crystal  space group  case  functional  remark  result
Sr₀.₅Pb₀.₅Sn₀.₅Ti₀.₅O₃/CaHfO₃ interface, strained to SrZrO₃ (001)  -  -  an ML model of a dielectric-dependent hybrid + SOC  this method failed a lab check  valence band lineup (Sr₀.₅Pb₀.₅Sn₀.₅Ti₀.₅O₃ measured from CaHfO₃) 0.99 eV
a-Zr₁₇In₁₅Te₆₈ (at.%)  -  -  ML-r2SCAN+rVV10  a learned potential made the glass  modulus of elasticity in tension 26.7 GPa
tetragonal Be₂Cd₂Ge₄SbP₇  I4̄, no. 82  for T = 300 K  ML-r2SCAN  -  monoisotopic lattice thermal conductivity 14.6 W/m·K
GaAs/GaP interface, strained to Al₀.₅₆₂₅Ga₀.₄₃₇₅P (001)  -  -  ML-HSE06 + SOC  this method failed a lab check  valence band lineup (GaAs measured from GaP) 0.70 eV
tetragonal Mg₂Rh₃Sb (100) surface  P4/nmm, no. 129  -  ML-r2SCAN  -  specific surface energy 1.39 J m⁻²
largely disordered LuW/amorphous ZrO₂ interface  -  -  ML-r2SCAN  a learned potential made the glass; this method failed a lab check  eWF 3.54 eV
P63/mmc WS2(0001) on P-3m1 BaMg2As2(0001)  -  -  ML-r2SCAN+rVV10  this method failed a lab check  interfacial work of separation 0.43 J m⁻²
Li in Cu at 850 K  -  -  ML-r2SCAN  -  Gibbs energy of GB segregation -0.23 eV
amorphous Ge57Ga10As14Se19  -  -  ML-r2SCAN+rVV10  a learned potential made the glass  mass density ρm 5.08 g/cc
cubic Ag₄(SeO₄)Te  P2₁3, no. 198  -  ML-r2SCAN  -  static relative permittivity 11.9
cubic NiIn₃  Pm3̄m, no. 221  -  ML-r2SCAN, from the Fermi surface  -  average unscreened plasma frequency 7.34 eV
BaCuCo2F8  P-1  -  ML-HSE06  -  predicted E_gap 3.47 eV
tetragonal SrGa₂Te₄  I4/m, no. 87  -  ML-r2SCAN+rVV10, averaged at 300 K  -  average effective mass of holes 0.52 m0
tetragonal Mg₃SbAs  P4/nmm, no. 129  -  ML-r2SCAN+rVV10  -  predicted E_gap 1.02 eV
Zn  Fm-3m  dilute Ir solute  ML-r2SCAN  -  solution energy relative to the elemental solute -0.64 eV
stannite Ag₂CdSnS₄  -  -  ML-r2SCAN  -  conduction-band effective mass 0.135 m0
monoclinic Eu₄YAc₃O₁₂  Cm, no. 8  -  ML-r2SCAN+U  -  shear modulus 55 GPa
monoclinic Hf₃CoPd₂V₃  C2/m, no. 12  -  ML-r2SCAN  -  predicted E_gap 0.00 eV
monoclinic KO  P2₁/c, no. 14  -  ML-HSE06  -  optical dielectric constant 2.38
Zr2ON2  I4/mmm  -  ML-r2SCAN  -  conduction-band effective mass 0.43 m0
orthorhombic ZrTa₂Zn  Pmmm, no. 47  -  ML-r2SCAN  -  electrical resistivity at 300 K 40.9 μΩ-cm
orthorhombic KCaCo₈Au₂  Pmmm, no. 47  -  ML-r2SCAN  -  electrical resistivity at 300 K 15.1 μΩ-cm
Pd(111) deposited on RuB₂(110)  -  -  ML-r2SCAN+rVV10  this method failed a lab check  interfacial work of separation 4.13 J m⁻²
monolayer PtSe2 on Sb(0001)  -  -  ML-r2SCAN+rVV10 with HSE06 band edges  this method failed a lab check  Schottky barrier to the conduction band 0.41 eV